Estimates for ideal, clean interfaces

1. rhombohedral BiAlO$_3$(11$\bar{2}$0)/hexagonal cadmium selenide (11$\bar{2}$0): ML-r²SCAN+rVV10 work of interfacial separation 0.55 J/m²
2. bcc sodium(100)/orthorhombic ruthenium diboride (001): ML-r²SCAN+rVV10 work of interfacial separation 1.65 J/m²
3. strontium(001) bonded to Mo-ended trimolybdenum silicide (110): ML-r²SCAN+rVV10 (remark: this method has passed no lab check, and failed one on pairs that react) work of separation (WoS) 2.28 J/m²
4. pyrochlore bismuth ruthenate (110)/fcc thorium(110): ML-r²SCAN+rVV10 work of interfacial separation 6.1 J/m²
5. hexagonal Pt$_2$Si$_3$(0001)/FeB-type zirconium monogermanide (001): ML-r²SCAN+rVV10 work of interfacial separation 2.51 J/m²
6. P4/nmm SnO(001) on I-42m Cu2ZnSiTe4(001): ML-r²SCAN+rVV10 work of interfacial separation 0.4 J/m²
7. Pt(111) on Ta2B(101) (CuAl2 structure): ML-r²SCAN+rVV10 (remark: this method has passed no lab check, and failed one on pairs that react) work of separation (WoS) 5.4 J/m²
8. cubic lithium telluride (111)/rhombohedral Ba$_3$Nb$_2$O$_8$(01$\bar{1}$2): ML-r²SCAN+rVV10 work of interfacial separation 0.7 J/m²
9. bcc niobium(110)/bcc sodium(110): ML-r²SCAN+rVV10 work of interfacial separation 1.19 J/m²
10. trigonal MgAl$_2$C$_2$(0001)/orthorhombic strontium zinc oxide (100): ML-r²SCAN+rVV10 work of interfacial separation 1.28 J/m²
11. cubic ScPd$_3$(111)/rhombohedral nickel subsulfide (10$\bar{1}$1): ML-r²SCAN+rVV10 work of interfacial separation 2.22 J/m²
12. marcasite-type copper diselenide (010)/cubic titanium carbide (100): ML-r²SCAN+rVV10 work of interfacial separation 0.99 J/m²
13. P6/mmm BaAg5(0001) on Pm-3m LaB6(111): ML-r²SCAN+rVV10 work of interfacial separation 1.57 J/m²
14. tetragonal pentaniobium trisilicide (100)/cubic lanthanum monotelluride (100): ML-r²SCAN+rVV10 work of interfacial separation 2.06 J/m²
15. cubic iridium(111)/antifluorite dirhodium phosphide (100): ML-r²SCAN+rVV10 work of interfacial separation 4.92 J/m²
16. hexagonal Hf$_5$Si$_3$(10$\bar{1}$1)/cubic Co$_2$MnSi(110): ML-r²SCAN+rVV10 work of interfacial separation 3.5 J/m²